# Approximate values from a learned model for real and hypothetical materials (not first-principles results)

When the interface of InAs1−xPx (x = 0.3125) with Cd0.3125Mg0.6875Se0.625Te0.375 on a (001) GaSb substrate is calculated with ML-HSE06+SOC (remark: this method failed a lab check), the hole barrier from the first layer into the second is 0.72 eV. We ran ML-r2SCAN with HSE06 band edges on antisite Al on the N sublattice in monoclinic ordered Sc0.125Al0.875N [Cm, monoclinic] (remark: further charges may be stable) and found that its transition level above valence band (0/-1) is 4.11 eV. We ran ML-r2SCAN+rVV10 with HSE06 band edges on a P4_2/mnm chromium dioxide (100) contact to P-1 HZO(110) [baddeleyite (110)], coincidence cell 4 (remark: this method failed a lab check) and found that its electron barrier is 3.69 eV. We ran ML-DFT (r2SCAN) on a scandium antimonide/germanium(111) Schottky junction and found that its interface energy is 0.40 J/m². When a Fm-3m platinum(111) contact to Pm-3m Ca3BiN(100) is calculated with ML-r2SCAN+rVV10 with HSE06 band edges (remark: this method failed a lab check), the electron barrier is 1.08 eV. When tetragonal CaHHgSb [P4/nmm, tetragonal] is calculated with ML-DFT (r2SCAN), the electronic permittivity by r2SCAN is 14.6. We ran ML-DFT (r2SCAN) on triclinic CdO8P2TeZn3 [P-1, triclinic] and found that its hole mass is 2.84 m_e. We ran ML-DFT (r2SCAN) on rhombohedral C3Hf5Zn2(10-14) [R-3m, rhombohedral] and found that its surface energy is 1.98 J/m². We ran ML-DFT (r2SCAN) on the (31-1) surface of SrAlSn3 [C2/m] and found that its work function is 3.78 eV. When Ta2SO7 [P21] is calculated with ML-r2SCAN+rVV10, the formation energy is -2.46 eV per atom. We ran ML-r2SCAN+rVV10 on rhombohedral Bi2La3PSr [R3m, rhombohedral] and found that its formation energy is -1.27 eV per atom. When triclinic Cu3H3WC8S2O4 [P-1, triclinic] is calculated with ML-r2SCAN+rVV10, the formation energy is -0.36 eV per atom.